Output of a DFT surrogate for known or invented materials.

Calculations on CuZn3InS5 [P1] with ML-r²SCAN yield a clamped-ion permittivity ε∞ computed with the r2SCAN functional of 6.3.

Calculations on monoclinic CoF6Sn [C2/m] with ML-HSE06 yield a high-frequency dielectric constant of 2.2.

Calculations on orthorhombic Ce5O16Zr3 [C222] with ML-r²SCAN yield a high-frequency dielectric constant of 5.8.

With ML-HSE06, on the structure from r2SCAN, we obtain for RbTiIO6 [P312] a high-frequency dielectric constant of 3.1.

Calculations on hexagonal BaKSb [P6_3/mmc] with ML-r²SCAN yield a clamped-ion permittivity ε∞ computed with the r2SCAN functional of 7.8.

Calculations on orthorhombic Cl15MnPa6 [Fmm2] with ML-HSE06 yield a high-frequency dielectric constant of 6.7.

Calculations on hexagonal Be3CMg2N2 [P6_3/mmc] with ML-r²SCAN yield a clamped-ion permittivity ε∞ computed with the r2SCAN functional of 5.6.

With ML-r²SCAN, we obtain for monoclinic GaMgPrSe4 [C2/c] a clamped-ion permittivity ε∞ computed with the r2SCAN functional of 6.9.

With ML-r²SCAN, we obtain for tetragonal CaPb4S5 [I4/m] a high-frequency dielectric constant of 10.

With ML-HSE06, we obtain for hexagonal EuO19Ta7 [P-6c2] a high-frequency dielectric constant of 4.7.

With ML-HSE06, we obtain for HfGe4O10 [P-62m] a high-frequency dielectric constant of 3.2.

With ML-r²SCAN, we obtain for rhombohedral Ba3O20Rb2Ti8 [R3m] a high-frequency dielectric constant of 4.8.

Calculations on NaSiBO4 [Pc] with ML-r²SCAN yield a clamped-ion permittivity ε∞ computed with the r2SCAN functional of 2.5.

With ML-HSE06, on the structure from r2SCAN, we obtain for monoclinic AcCaCrO6Te [Cm] a high-frequency dielectric constant of 4.5.

With ML-r²SCAN, we obtain for Cs2AgI [Fm-3m] a clamped-ion permittivity ε∞ computed with the r2SCAN functional of 4.2.

With ML-HSE06, we obtain for monoclinic Nb2O12Sr6Zn [C2/m] a high-frequency dielectric constant of 3.9.

With ML-r²SCAN, we obtain for triclinic Mg2P2O7·2H2O [P-1] a high-frequency dielectric constant of 2.4.

Calculations on trigonal PtSbTh [P3_2] with ML-r2SCAN and r2SCAN+rVV10 yield a high-frequency dielectric constant of 20.

Calculations on In3Ag2Ge2Bi3S14 [P63] with ML-r²SCAN yield a high-frequency dielectric constant of 7.6.

With ML-r²SCAN, we obtain for triclinic Ag5F13In2Pd [P-1] a high-frequency dielectric constant of 3.1.

Calculations on Na3LiAlVO6 [P1] with ML-r²SCAN yield a high-frequency dielectric constant of 2.8.

Calculations on triclinic Bi3CuNb12O36 [P1] with ML-r2SCAN and HSE06 yield a high-frequency dielectric constant of 5.5.

Calculations on monoclinic CuHfO6Tb2 [P2_1/c] with ML-r2SCANh yield a high-frequency dielectric constant of 4.4.

With ML-r²SCAN, we obtain for triclinic BaLaO6TaZn [P1] a high-frequency dielectric constant of 4.6.